{"formula": "BaTl3(O2)4", "sg": "I4/mmm", "xc": "ML-r²SCAN", "estimated Eg [eV]": 0.00}
{"formula": "Ti12Nb16Ge3B12N5", "sg": "No. 194", "xc": "ML-r²SCAN", "estimated Eg [eV]": 0.00}
{"formula": "Rb2SiOTe2", "sg": "C2/m", "xc": "ML-r2SCAN+rVV10", "estimated Eg [eV]": 2.36}
{"formula": "Cu2NiSi2", "sg": "No. 51", "xc": "ML-r²SCAN", "estimated Eg [eV]": 0.00}
{"formula": "MgSc2ZnMo3", "sg": "No. 129", "xc": "ML-r²SCAN", "estimated Eg [eV]": 0.00}
{"formula": "W5Rh4Se", "sg": "No. 123", "xc": "ML-r²SCAN", "estimated Eg [eV]": 0.00}
{"formula": "MnAgZn4", "sg": "P4/mmm", "xc": "ML-r²SCAN", "estimated Eg [eV]": 0.00}
{"formula": "Cr5Zr3", "sg": "No. 47", "xc": "ML-r²SCAN", "estimated Eg [eV]": 0.00}